CrSb on amorphous SiO2 by ML-r2SCAN (remark: a learned potential made the glass; this method failed a lab check) -> effective metal work function 4.50 eV
Sc$_{12}$Cu$_{5}$Sb [Immm] by ML-r2SCAN -> enthalpy of formation -0.29 eV atom⁻¹
ordered MgSiAs$_{0.5}$P$_{1.5}$ [C2] by ML-r2SCAN -> κ$_{L}$ (avg., isotopically pure, 300 K, r2SCAN-BTE) 19.8 W/mK
Hg$_{0.375}$Cd$_{0.4375}$Mg$_{0.1875}$S$_{0.5625}$Se$_{0.25}$Te$_{0.1875}$/In$_{x}$Al$_{1-x}$As (x = 0.75) heterojunction on a (001) InP substrate by ML-HSE06+SOC (remark: this method failed a lab check) -> VBO (Hg$_{0.375}$Cd$_{0.4375}$Mg$_{0.1875}$S$_{0.5625}$Se$_{0.25}$Te$_{0.1875}$ − In$_{0.75}$Al$_{0.25}$As) -0.49 eV
inverse perovskite Ti$_{3}$InN, In and Ti on each other's sites, charge: 0 by ML-r2SCAN -> defect formation energy E$_{form}$ of a closely spaced antisite pair 3.19 eV
Na2YAcF8 [I-4m2], interstitial F by ML-r2SCAN with HSE06 band edges (remark: further charges may be stable) -> trap level E$_{t}$ − E$_{v}$ (0/-) 2.18 eV
Pt$_{3}$CrN$_{6}$ [Cmmm] by ML-r2SCAN -> plasma energy ħω_p 2.44 eV
CuZn (110)–TiO2-terminated BaTiO$_{3}$ (001) interface by ML-r2SCAN+rVV10 with HSE06 band edges -> Schottky barrier to the conduction band 0.04 eV